Rough figures, taken from calculations and perturbed at random.

Applied to vacancy-assisted diffusion of substitutional Ga on Sn sites in rutile stannic oxide (P42/mnm, net charge -5) (remark: r2SCAN's barrier changed by -0.32 eV from the smaller supercell to the larger, so it may not be converged in the cell's size; The guest and the vacancy have formal charges of one sign, so they may repel, and be kept together only by the definition), approximate r2SCAN meta-GGA gives the 3D migration energy Em (upper bound) as 1.9 eV.
In this work, the migration energy in the (0 0 1) plane for In diffusing interstitially in wurtzite beryllia (P63mc, triply positive) (remark: In r2SCAN a form with the displaced host atom further from the guest, or the host further rearranged, lies up to 0.2 eV below the lowest compact form) at the approximate r2SCAN meta-GGA level is about 2.60 eV.
In approximate HSE06 hybrid DFT, the ΔE_seg (bulk Ge → interface) associated with Pb in place of Ge or Si at the interface of Ge on Si(111) (1.95×10¹⁴ per cm²) is about -0.2 eV.
The approximate HSE06+SOC value of the dopant segregation energy referenced to the bulk for the Se-on-Si defect in atomic layer 3 (site 2, next to 4 Si atoms) of the Si/amorphous Ti0.50Si0.50 junction, sample 21 is -1.46 eV.
Estimated VBO (film relative to the substrate) for a film of RuSb2(010) on BaMg2As2(10-11) (approximate r²SCAN+rVV10 with HSE06 band edges): 0.24 eV.
For a defect pair of substitutional Mg on the Hf site and substitutional La on the Hf site in orthorhombic hafnia (Pca21), the metastable E(3-/2-) - E_VBM expected from approximate r2SCAN meta-GGA is 1.0 eV.
Going by approximate r2SCAN meta-GGA, the migration energy in the (0 0 1) plane for Si migration by the vacancy mechanism in ZnO (P63mc, wurtzite, on Zn's site, paired with a vacancy of Zn, charge 0) should be about 2.49 eV.
If you need the binding energy of the complex (positive if bound) for (Mg_Zr–Y_Zr)^0 from Mg_Zr^+ + Y_Zr^- for Mg on Zr's site next to Y on Zr's site in monoclinic ZrO2 (P21/c) (remark: the host may rearrange around Mg_Zr(+1)), approximate PBE0 gives 0.8 eV.
Evaluating the migration energy in the (0 0 1) plane for Si migration by the interstitial mechanism in MoS2 (P63/mmc, bulk 2H, charge 0) with approximate r2SCAN meta-GGA gives 0.72 eV.
Using approximate HSE06 hybrid DFT, we find that the E_seg (relative to bulk GaN) for the In0.25Ga0.75N/GaN(0001) heterojunction with an interfacial Se_N defect (2D concentration of 2.85×10¹⁴ atoms per cm²) is -0.53 eV.
Modelling Al in place of Ga at the interface of InAs on GaSb(001) (1.33×10¹⁴ per cm²) with approximate HSE06 hybrid DFT, one finds that the E_seg (relative to bulk GaSb) is about 0.01 eV.
